compound	theory	unrelaxed work of separation [J/m²]
monolayer WSi2N4 on Mo(100)	ML-r2SCAN+rVV10	1.01
Ag(110)/1L PbI$_2$ contact	ML-r2SCAN+rVV10	0.43